Surrogate-model predictions

* Cmc2₁ WP₂(010)/Pm-3m CuAu₃(111): ML-r2SCAN+rVV10 interfacial work of separation 1.76 J m-2
* Pbcn W₂C(111)/Pmc2₁ AlGaN₂(110) [wurtzite (10-10)]: ML-r2SCAN+rVV10 (remark: this method failed a lab check: work of separation) interfacial work of separation 2.8 J m-2
* Pm-3m TaIr₃(111)/P6₃/mmc K₃P(0001): ML-r2SCAN+rVV10 (remark: this method failed a lab check: work of separation) interfacial work of separation 1.15 J m-2
* P63/mmc Hf(0001) on I4/mcm CuAl2(110): ML-r2SCAN+rVV10 interfacial work of separation 3.51 J m-2
* R-3m NaScO₂(0001)/I-42d CuInS₂(101): ML-r2SCAN+rVV10 interfacial work of separation 0.48 J m-2
* Pa-3 PtAs₂(100)/F-43m TiNiSn(110): ML-r2SCAN+rVV10 interfacial work of separation 2.6 J m-2
* Pm-3m YPt₃(111)/Pm-3m TiTc(111): ML-r2SCAN+rVV10 interfacial work of separation 3.78 J m-2
* Fm-3m AgBr(110)/Fm-3m CaO(100): ML-r2SCAN+rVV10 interfacial work of separation 0.65 J m-2
* P6₃/mmc Ru₂B₃(10-10)/P6₃/mmc Ti₂GaN(10-10): ML-r2SCAN+rVV10 interfacial work of separation 2.98 J m-2
* LaGaO₃(100) (orthorhombic perovskite type)/RuAl(110) interface: ML-r2SCAN+rVV10 (remark: this method failed a lab check: a work of adhesion's change between two substrates) interfacial work of separation 2.26 J m-2
* P4₂/mnm RuO₂(101)/Pm-3m LaZn(111): ML-r2SCAN+rVV10 interfacial work of separation 5.36 J m-2
* P4/mmm NbRu(111) on Immm Li2PdO2(001): ML-r2SCAN+rVV10 (remark: this method failed a lab check: work of separation) interfacial work of separation 2.34 J m-2